* GaN (gallium nitride) (F$\bar{4}$3m, No. 216), substitutional indium on the nitrogen site ($\mathrm{In_{N}}$): ML-r2SCAN with HSE06 band edges (remark: further charges may be stable) E(+1/0) - E$_{VBM}$ 2.25 eV
* Ba2CaAl2As4 (C2/m), As vacancy: ML-r2SCAN+rVV10 with HSE06 band edges (remark: further charges may be stable) E(+1/0) - E$_{VBM}$ 0.79 eV
* Sr$_2$MgAs$_2$ (strontium magnesium arsenide) (Cmc2$_1$, No. 36), substitutional gadolinium on the strontium site ($\mathrm{Gd_{Sr}}$): ML-DFT-HSE06 (remark: further charges may be stable; 4f levels left out) E(+1/0) - E$_{VBM}$ 1.83 eV
* SrBe$_2$N$_2$ (strontium beryllium nitride) (I4/mcm, No. 140), substitutional oxygen on the nitrogen site ($\mathrm{O_{N}}$): ML-r2SCAN with HSE06 band edges (remark: further charges may be stable) E(+1/0) - E$_{VBM}$ 3.08 eV
* ordered Mg$_{0.75}$Hg$_{0.25}$O (Cmmm, No. 65), substitutional chlorine on the oxygen site ($\mathrm{Cl_{O}}$): ML-r2SCAN with HSE06 band edges (remark: further charges may be stable) E(+1/0) - E$_{VBM}$ 2.15 eV
* HgBa$_2$Te$_3$ (mercury barium telluride) (Cmc2$_1$, No. 36), tellurium self-interstitial ($\mathrm{Te_{i}}$): ML-r2SCAN+rVV10 with HSE06 band edges (remark: further charges may be stable) E(+1/0) - E$_{VBM}$ 0.34 eV
* AlN (F-43m), W on Al's site: ML-DFT-HSE06 (remark: further charges may be stable) E(+1/0) - E$_{VBM}$ 3.81 eV
* Sr$_3$AlSb$_3$ (strontium aluminum antimonide) (Pnma, No. 62), aluminum self-interstitial ($\mathrm{Al_{i}}$): ML-DFT-HSE06 (remark: further charges may be stable) E(+1/0) - E$_{VBM}$ 0.86 eV
* SrCa$_3$I$_3$BrF$_4$ (P4/nmm, No. 129), bromine-site vacancy ($\mathrm{V_{Br}}$): ML-r2SCAN with HSE06 band edges (remark: further charges may be stable) E(+1/0) - E$_{VBM}$ 3.64 eV
* PdS$_2$ (palladium sulfide) (P$\bar{3}$m1, No. 164), substitutional selenium on the sulfur site ($\mathrm{Se_{S}}$): ML-r2SCAN+rVV10 with HSE06 band edges (remark: further charges may be stable) E(+1/0) - E$_{VBM}$ 0.10 eV
* Sr$_4$SbAsO (I4mm, No. 107), substitutional selenium on the arsenic site ($\mathrm{Se_{As}}$): ML-DFT-HSE06 (remark: further charges may be stable) E(+1/0) - E$_{VBM}$ 1.72 eV
* Ge(SO$_3$)$_2$ (Pa$\bar{3}$, No. 205), substitutional fluorine on the oxygen site ($\mathrm{F_{O}}$): ML-DFT-HSE06 (remark: further charges may be stable) E(+1/0) - E$_{VBM}$ 2.69 eV
* BaMgF$_4$ (barium magnesium fluoride) (Cmc2$_1$, No. 36), fluorine-site vacancy ($\mathrm{V_{F}}$): ML-DFT-HSE06 (remark: further charges may be stable) E(+1/0) - E$_{VBM}$ 7.73 eV
* Li$_3$Sm$_3$Si$_2$Se$_{12}$ (Cm, No. 8), lithium self-interstitial ($\mathrm{Li_{i}}$): ML-DFT-HSE06 (remark: further charges may be stable; 4f levels left out) E(+1/0) - E$_{VBM}$ 1.81 eV
* Na$_2$Mo$_3$S$_4$ (sodium molybdenum sulfide) (P$\bar{1}$, No. 2), antisite sodium on the sulfur sublattice ($\mathrm{Na_{S}}$): ML-r2SCAN with HSE06 band edges (remark: further charges may be stable) E(+1/0) - E$_{VBM}$ 1.02 eV
* YTaO$_4$ (yttrium tantalum oxide) (C2/c, No. 15), substitutional tungsten on the tantalum site ($\mathrm{W_{Ta}}$): ML-r2SCAN with HSE06 band edges (remark: further charges may be stable) E(+1/0) - E$_{VBM}$ 3.88 eV